Compound & Space group & Method & Reflectivity for light of wavelength 550 nm [%] \\
\hline
AlPdZn2 & I4/mmm & ML-DFT (r2SCAN) & 61.1 \\
Pd5AgAs2 & Immm & ML-DFT (r2SCAN) & 54.3 \\
AlC$_2$Si$_3$Ta$_{25}$Zn & Cm, monoclinic & ML-DFT (r2SCAN) & 54.1 \\
MgNi$_5$Pt$_4$V$_2$Zn$_6$ & R3m, rhombohedral & ML-DFT (r2SCAN) & 62.6 \\
Ir$_5$Mo$_4$V & P4/mmm, tetragonal & ML-DFT (r2SCAN) & 62.6 \\
AlGePd$_5$ & P4/mmm, tetragonal & ML-DFT (r2SCAN) & 62.9 \\
Cu$_5$In$_2$Ir$_2$ & C2/m, monoclinic & ML-DFT (r2SCAN) & 57.9 \\
Sr2PtZn3Be4 & P-4m2 & ML-DFT (r2SCAN) & 66.1 \\
Al$_3$GaRh$_3$ & Cmmm, orthorhombic & ML-DFT (r2SCAN) & 46.4 \\
Ga3Cu5Bi3Au10 & Amm2 & ML-DFT (r2SCAN) & 69.3 \\
IrP$_5$Sr & P4/mmm, tetragonal & ML-DFT (r2SCAN) & 43.3 \\
Ir$_4$ScZr$_3$ & Pmmm, orthorhombic & ML-DFT (r2SCAN) & 46.2 \\
TiGa2 & P6222 & ML-DFT (r2SCAN) & 51.4 \\
AgHfMn$_6$ & I4/mmm, tetragonal & ML-DFT (r2SCAN) & 50.5 \\
Y3IrMnAgIn3 & P-6 & ML-DFT (r2SCAN) & 51.3 \\
Mg$_2$Ni$_{17}$ & P3m1, trigonal & ML-DFT (r2SCAN) & 64.0 \\
As$_2$CoY & P4/nmm, tetragonal & ML-DFT (r2SCAN) & 47.8 \\
BaMgAu4In2 & R-3m & ML-DFT (r2SCAN) & 66.8 \\
CuNb$_6$Pt & Pm-3, cubic & ML-DFT (r2SCAN) & 66.6 \\
YCoPdSi2 & P4/mmm & ML-DFT (r2SCAN) & 44.1 \\
BZr & Pnma, orthorhombic & ML-DFT (r2SCAN) & 43.4 \\
N$_5$NbZr$_4$ & C2/m, monoclinic & ML-DFT (r2SCAN) & 87.7 \\
Ag$_6$P$_2$Sr & P4/mmm, tetragonal & ML-DFT (r2SCAN) & 43.5 \\
As$_3$Ce$_2$La$_4$ & Fm-3m, cubic & ML-r2SCAN+rVV10 & 36.7 \\